{"formula": "triclinic Ce6Si4S17", "sg": "P-1", "xc": "ML-r2SCAN+rVV10, averaged at 300 K", "mean hole effective mass mh* [m_e]": 36}
{"formula": "crystalline Pt3Al on amorphous ZrO2", "xc": "ML-r2SCAN meta-GGA", "remark": "a learned potential made the glass; this method failed a lab check", "metal gate effective work function [eV]": 4.84}
{"formula": "NbV2Pd", "sg": "P42/mmc", "xc": "ML-r2SCAN meta-GGA", "bulk modulus B0 [GPa]": 172}
{"formula": "hexagonal SnPdSb", "sg": "P-6m2", "xc": "ML-r2SCAN+rVV10", "Drude plasma energy ħΩ_p [eV]": 6.47}
{"formula": "monoclinic Gd7BiNb8O32", "sg": "C2", "xc": "ML-r2SCAN meta-GGA", "predicted Eg [eV]": 3.78}
{"formula": "trigonal Ca3Y3Zr8Rh8", "sg": "P3m1", "case": "zirconium–rhodium anti-site defect pair, charge: 0", "xc": "ML-r2SCAN meta-GGA", "total energy change on exchanging the positions of two nearby atoms [eV]": 1.83}
{"formula": "orthorhombic Ta3N5(001) on a monoclinic SrGeO3(10-1) substrate", "xc": "ML-r2SCAN+rVV10", "remark": "this method failed a lab check", "separation work [J m⁻²]": 1.18}
{"formula": "cubic Mg5Zn3", "sg": "Fm-3c", "xc": "ML-r2SCAN meta-GGA", "bulk modulus B0 [GPa]": 50.9}
{"formula": "La2NbVC4", "sg": "R-3m", "case": "(10-11) surface", "xc": "ML-r2SCAN meta-GGA", "work function [eV]": 2.44}
{"formula": "rhombohedral CsRbGa2I8", "sg": "R-3", "xc": "ML-r2SCAN+rVV10", "electron effective mass m* [m_e]": 0.93}
{"formula": "monoclinic Zn2NiSeO6", "sg": "P2/c", "xc": "ML-r2SCAN+U", "remark": "without LO-TO splitting", "ω_max(Γ) [1/cm]": 734}
{"formula": "Mo2As", "sg": "P63/mmc", "case": "(10-10) surface", "xc": "ML-r2SCAN meta-GGA", "surface energy per unit area [J m⁻²]": 1.87}